Estimated by a model fitted to DFT

3C-SiC (#216), diffusion of the Nb_{C}-v_{C} complex, -1 charge state by estimated r²SCAN -> migration barrier 5.29 eV
GaSb (F-43m), Mo migration by the interstitial mechanism, zinc-blende, charge +3 by ML-predicted HSE -> migration barrier 1.59 eV
polar orthorhombic HfO2 (#29), Sr diffusing interstitially, +2 charge state by ML-predicted r²SCAN -> migration barrier 2.07 eV
diamond-cubic Ge (#227), diffusion of the Br_{Ge}-v_{Ge} complex, +2 charge state by surrogate HSE -> migration barrier 1.64 eV
rutile GeO2 (#136), Br diffusing interstitially, -1 charge state by ML-r²SCAN -> migration barrier 0.44 eV
wurtzite GaN (#186), Mo diffusing interstitially, neutral by ML-estimated r²SCAN -> migration barrier 1.66 eV
orthorhombic Si2N2O (#36), W diffusing interstitially, +1 charge state by estimated r²SCAN -> migration barrier 0.84 eV
Pt (Fm-3m), Re migration by the vacancy mechanism, fcc, on Pt's site, paired with a vacancy of Pt by surrogate r²SCAN -> migration barrier 1.6 eV
YF3 (Pnma), N migration by the interstitial mechanism, orthorhombic, charge +3 by ML-r²SCAN -> migration barrier 0.99 eV
zinc-blende ZnS (#216), Pt diffusing interstitially, +1 charge state by surrogate HSE -> migration barrier 0.49 eV
zinc-blende CdTe (#216), Sb diffusing interstitially, +3 charge state by ML-r²SCAN -> migration barrier 1.02 eV
rhombohedral LaAlO3 (#167), N diffusing interstitially, -3 charge state by estimated r²SCAN -> migration barrier 1.71 eV
bulk 2H-WS2 (#194), Ca diffusing interstitially, +2 charge state by ML-HSE -> migration barrier 1.34 eV
diamond-cubic Si (#227), diffusion of the Cu_{Si}-v_{Si} complex, neutral by ML-predicted r²SCAN -> migration barrier 1.02 eV
wurtzite BeO (#186), Bi diffusing interstitially, +1 charge state by estimated r²SCAN -> migration barrier 1.58 eV
ZrO2 (P21/c), Al migration by the vacancy mechanism, monoclinic, on Zr's site, paired with a vacancy of Zr, charge -5 by ML-predicted r²SCAN -> migration barrier 2.09 eV
In2O3 (Ia-3), Pd migration by the interstitial mechanism, bixbyite, charge 0 by ML-predicted r²SCAN -> migration barrier 0.75 eV
CaF2 (Fm-3m), Br migration by the interstitial mechanism, fluorite-type, charge -1 by estimated r²SCAN -> migration barrier 0.88 eV